crystal & functional & density ρ [g/cm³] \\
\hline
non-crystalline Al0.51Si0.45Y0.04O1.32N0.27 & an ML model of a learned potential & 2.82 \\
non-crystalline Ga6As43S51 (at.%) & an ML model of a learned potential & 3.31 \\